monoclinic Nd₆CSe₅ in C2/m; ML-r2SCAN+rVV10; abs. cross section per particle volume (small sphere in water, 400–700 nm): 16 μm²/μm³
tetragonal Si₆C₂Bi₃ in I4/mmm; ML-r2SCAN+rVV10; imaginary part of the interband dielectric function at 5 eV: 12
monoclinic Ba₂CuPNO₈ in C2/c; ML-r2SCAN+U; m_dh*: 10 m₀
monoclinic Ca₂Pt₃Se₈ in C2/m; ML-DFT (r2SCAN); F_vib including zero-point energy at 1000 K: -413 meV per atom